Machine-learning estimates, not calculations

| compound | space group | system | functional | remark | result |
|---|---|---|---|---|---|
| low quartz (SiO2) | - | Se substituting for O directly beside substitutional Ag on the Si site | surrogate HSE06 | shallow levels aren't counted | position of the +3/+2 level above the VBM 0.66 eV |
| InGaZnO4 | P2/m | 1NN complex of a single Al atom replacing In with the Ba_Zn substitutional defect, an ordered alloy | estimated HSE06 | shallow levels aren't counted | +2/+1 level, VBM-referenced 0.2 eV |
| polar orthorhombic HfO2 | Pca21 | F at a site normally held by O and one Cr atom in an interstitial position side by side | ML-predicted HSE06 | shallow levels aren't counted | transition level above valence band (-4/-5) 6.05 eV |
| bixbyite In2O3 | - | complex of the Be-on-In substitution and one Ca atom in place of a host In atom at nearest-neighbour separation | ML-estimated HSE06 | shallow levels aren't counted | position of the 0/-1 level above the VBM 1.51 eV |
| α-Al2O3 | R-3c | Hf-on-Al substitution paired with substitutional W on the Al site at nearest-neighbour distance | ML-HSE06 | shallow levels aren't counted | position of the -2/-3 level above the VBM 7.7 eV |
| zinc-blende AlAs | - | first-neighbour pair formed by the W_Al substitutional defect and the As monovacancy | ML-HSE06 | shallow levels aren't counted | +3/+2 thermodynamic level (from VBM) 0.08 eV |
| C | Fd-3m | Ti at a C site next to a N interstitial | ML-estimated HSE06 | shallow levels aren't counted | transition level above valence band (+1/0) 1.72 eV |
| β-Ga2O3 | C2/m | complex of Sn on the Ga site and a Cr_i interstitial | ML-predicted HSE06 | shallow levels aren't counted | +2/+1 level, VBM-referenced 3.28 eV |
| wurtzite GaN | P63mc | substitutional Ca on the Ga site as a nearest neighbour of Sc occupying one Ga site | ML-predicted HSE06 | shallow levels aren't counted | energy of the +1/0 transition above the valence band top 0.07 eV |
| rutile SnO2 | - | B on Sn's site next to Lu on Sn's site | ML-estimated HSE06 | shallow levels aren't counted | thermodynamic charge transition level (+2/+1) from the valence band 0.07 eV |
| rutile GeO2 | - | extra, interstitial Cr atom beside Ga replacing an O atom | surrogate HSE06 | shallow levels aren't counted | energy of the 0/-1 transition above the valence band top 3.62 eV |
| cubic BN | - | W atom occupying a B site beside As substituting for N | ML-estimated HSE06 | shallow levels aren't counted | transition level above valence band (0/-1) 4.87 eV |
| zinc-blende GaSb | - | complex of lanthanum substituting for gallium and a N_i interstitial | surrogate HSE06 | shallow levels aren't counted | ε(+1/-1) referenced to the valence band edge 0.2 eV |
| zinc-blende GaAs | - | nearest-neighbor pair of a Be_Ga substitution and As substituting for Ga | ML-HSE06 | shallow levels aren't counted | transition level above valence band (+1/0) 0.71 eV |
| β-Si3N4 | - | As_N-Ta_Si pair | ML-HSE06 | shallow levels aren't counted | energy of the +2/+1 transition above the valence band top 0.49 eV |
| fluorite CaF2 | - | Al substituting for Ca and F at an interstitial site on neighbouring sites | estimated HSE06 | shallow levels aren't counted | location of ε(0/-2) above the valence band edge 9.04 eV |